amorphous Ta81Ti19 by ML-r2SCAN (remark: a learned potential made the glass) => formation energy 0.17 eV/atom
glassy Fe$_{43}$Co$_{32}$Cr$_{13}$Nb$_{12}$ by ML-r2SCAN (remark: a learned potential made the glass) => formation energy 0.16 eV/atom
Ge$_{8}$Te$_{49}$S$_{43}$ glass by ML-r2SCAN+rVV10 (remark: a learned potential made the glass) => formation energy 0.03 eV/atom
glassy Ta$_{62}$La$_{38}$ by ML-r2SCAN (remark: a learned potential made the glass) => formation energy 0.25 eV/atom
amorphous Ta43Si21Ga18In18 oxide by ML-r2SCAN+rVV10 (remark: a learned potential made the glass) => formation energy -2.67 eV/atom
(GeO$_{2}$)$_{0.62}$(MgO)$_{0.26}$(ZnO)$_{0.12}$ glass by ML-r2SCAN+rVV10 (remark: a learned potential made the glass) => formation energy -2.00 eV/atom
(HfO$_{2}$)$_{0.742}$(Sc$_{2}$O$_{3}$)$_{0.258}$ glass by ML-r2SCAN+rVV10 (remark: a learned potential made the glass) => formation energy -3.76 eV/atom
(SiO$_{2}$)$_{0.787}$(TiO$_{2}$)$_{0.149}$(Li$_{2}$O)$_{0.064}$ glass by ML-r2SCAN+rVV10 (remark: a learned potential made the glass) => formation energy -2.97 eV/atom
Ta$_{4}$Ge$_{18}$Sb$_{46}$Se$_{32}$ glass by ML-r2SCAN+rVV10 (remark: a learned potential made the glass) => formation energy -0.06 eV/atom
amorphous Si46Mg17Se37 by ML-r2SCAN+rVV10 (remark: a learned potential made the glass) => formation energy -0.48 eV/atom
amorphous Ta52Ti34Bi14 oxide by ML-r2SCAN+rVV10 (remark: a learned potential made the glass) => formation energy -2.95 eV/atom
amorphous Fe32Co35B25Si8 by ML-r2SCAN (remark: a learned potential made the glass) => formation energy -0.06 eV/atom
Zr$_{0.46}$Hf$_{0.45}$Y$_{0.09}$O$_{0.782}$N$_{0.782}$ glass by ML-r2SCAN+rVV10 (remark: a learned potential made the glass) => formation energy -2.68 eV/atom
Zr$_{0.77}$W$_{0.16}$B$_{0.07}$O$_{0.912}$N$_{0.809}$ glass by ML-r2SCAN+rVV10 (remark: a learned potential made the glass) => formation energy -2.42 eV/atom
Si$_{0.63}$B$_{0.17}$La$_{0.17}$Zr$_{0.03}$O$_{1.052}$N$_{0.518}$ glass by ML-r2SCAN+rVV10 (remark: a learned potential made the glass) => formation energy -2.40 eV/atom
glassy W$_{57}$Zr$_{39}$Ni$_{4}$ by ML-r2SCAN (remark: a learned potential made the glass) => formation energy 0.27 eV/atom
amorphous 84P2O5·16La2O3 by ML-r2SCAN+rVV10 (remark: a learned potential made the glass) => formation energy -2.54 eV/atom
amorphous C44Si30B17N9 at 2.914 g/cm³ by ML-r2SCAN+rVV10 (remark: a learned potential made the glass) => formation energy 0.07 eV/atom
Ga$_{40}$S$_{60}$ glass (at.%) by ML-r2SCAN+rVV10 (remark: a learned potential made the glass) => formation energy -0.69 eV/atom
(WO$_{3}$)$_{0.333}$(Ga$_{2}$O$_{3}$)$_{0.149}$(SiO$_{2}$)$_{0.264}$(ZnO)$_{0.253}$ glass by ML-r2SCAN+rVV10 (remark: a learned potential made the glass) => formation energy -2.23 eV/atom
Si$_{0.37}$Hf$_{0.36}$Al$_{0.2}$La$_{0.07}$O$_{0.856}$N$_{0.673}$ glass by ML-r2SCAN+rVV10 (remark: a learned potential made the glass) => formation energy -2.45 eV/atom
(ZnO)$_{0.696}$(Ga$_{2}$O$_{3}$)$_{0.155}$(In$_{2}$O$_{3}$)$_{0.087}$(ZrO$_{2}$)$_{0.062}$ glass by ML-r2SCAN+rVV10 (remark: a learned potential made the glass) => formation energy -1.84 eV/atom
In$_{26}$Te$_{56}$S$_{18}$ glass by ML-r2SCAN+rVV10 (remark: a learned potential made the glass) => formation energy -0.25 eV/atom
(Nb$_{2}$O$_{5}$)$_{0.38}$(TiO$_{2}$)$_{0.54}$(Al$_{2}$O$_{3}$)$_{0.08}$ glass by ML-r2SCAN+rVV10 (remark: a learned potential made the glass) => formation energy -3.03 eV/atom
amorphous Ti76Zr13La11 oxide by ML-r2SCAN+rVV10 (remark: a learned potential made the glass) => formation energy -3.43 eV/atom
(SiO$_{2}$)$_{0.54}$(BaO)$_{0.33}$(MgO)$_{0.13}$ glass by ML-r2SCAN+rVV10 (remark: a learned potential made the glass) => formation energy -3.14 eV/atom
(ZnO)$_{0.87}$(TiO$_{2}$)$_{0.13}$ glass by ML-r2SCAN+rVV10 (remark: a learned potential made the glass) => formation energy -1.85 eV/atom
Ge$_{31}$As$_{21}$Te$_{22}$Se$_{26}$ glass by ML-r2SCAN+rVV10 (remark: a learned potential made the glass) => formation energy -0.02 eV/atom
Sr$_{45}$In$_{13}$Se$_{42}$ glass by ML-r2SCAN+rVV10 (remark: a learned potential made the glass) => formation energy -1.47 eV/atom
Si$_{0.72}$Zn$_{0.28}$O$_{0.655}$N$_{0.71}$ glass by ML-r2SCAN+rVV10 (remark: a learned potential made the glass) => formation energy -1.69 eV/atom
glassy W$_{70}$Hf$_{30}$ (at.%) by ML-r2SCAN (remark: a learned potential made the glass) => formation energy 0.29 eV/atom
(SiO$_{2}$)$_{0.716}$(ZnO)$_{0.232}$(Sc$_{2}$O$_{3}$)$_{0.053}$ glass by ML-r2SCAN+rVV10 (remark: a learned potential made the glass) => formation energy -2.80 eV/atom